Machine-learning estimates, not calculations

When Y on B's site next to a vacancy of N in BN (F-43m) is calculated with ML-estimated HSE06, the pair binding energy for Y_B[0] + V_N[3+] -> (Y_B-V_N)[3+] (> 0 is attractive) is 3.54 eV.
When Ta on Sn's site next to Zr on Sn's site in rutile SnO2 (P42/mnm) is calculated with ML-HSE06, the pair binding energy for Ta_Sn[+] + Zr_Sn[0] -> (Ta_Sn-Zr_Sn)[+] (> 0 is attractive) is 0.16 eV.
When V_Ca-mediated Y_Ca diffusion in fluorite-type calcium fluoride (Fm-3m) (singly negative) is calculated with ML-estimated HSE06, the migration barrier is 2.59 eV.
When interstitial tantalum diffusion in β-silicon nitride (P63/m) (triply positive) is calculated with estimated r2SCAN, the migration barrier is 0.99 eV.
We ran surrogate HSE06 on the V_O-Li_i associate in α-quartz germanium dioxide (remark: shallow levels aren't counted) and found that its (3+/+) transition level above the valence band is 2.01 eV.
We ran ML-predicted HSE06 on interstitial tungsten diffusion in silicon (singly positive) and found that its migration barrier is 1.77 eV.
When Ta migration by the interstitial mechanism in Cu2O (Pn-3m) (cuprite, charge +2) is calculated with surrogate HSE06, the migration barrier is 1.29 eV.
We ran ML-estimated HSE06 on the Cl_S-Zr_Mo associate in 2H-molybdenum disulfide (P63/mmc) and found that its pair binding energy for neutral defects (> 0 is attractive) is 2.16 eV.
When the As_O-Mg_Zn associate in IGZO (P2/m) (an ordered alloy) is calculated with ML-HSE06 (remark: shallow levels aren't counted), the (3+/2+) triple donor level above the valence band is 1.23 eV.
We ran ML-HSE06 on the S_As-Fe_i associate in gallium arsenide and found that its pair binding energy for Fermi level at the valence band maximum (> 0 is attractive) is -0.38 eV.
When interstitial Be next to interstitial F in zinc-blende SiGe (F-43m) (an ordered alloy) is calculated with surrogate HSE06, the pair binding energy for Be_i[0] + F_i[−] -> (Be_i-F_i)[−] (> 0 is attractive) is 0.41 eV.
We ran estimated HSE06 on the C_Zr-K_Si associate in zirconium silicate (I41/amd) and found that its pair binding energy for C_Zr[0] + K_Si[−] -> (C_Zr-K_Si)[−] (> 0 is attractive) is 2.6 eV.
We ran ML-predicted HSE06 on P on Ge's site next to Pd on Ge's site in diamond-cubic Ge (Fd-3m) (remark: shallow levels aren't counted) and found that its (+/0) donor level above the valence band is 0.2 eV.
When the Li_Zr-W_Zr associate in monoclinic zirconia (P21/c) is calculated with ML-estimated HSE06 (remark: shallow levels aren't counted), the (2−/3−) triple acceptor level below the conduction band is 0.99 eV.
We ran ML-predicted HSE06 on the Lu_Hf-Se_O associate in monoclinic hafnium oxide and found that its pair binding energy for Lu_Hf[−] + Se_O[8+] -> (Lu_Hf-Se_O)[7+] (> 0 is attractive) is 1.89 eV.
When the Fe_Be-Cl_i associate in α-beryllium oxide is calculated with surrogate HSE06, the pair binding energy for Fe_Be[+] + Cl_i[+] -> (Fe_Be-Cl_i)[2+] (> 0 is attractive) is -0.6 eV.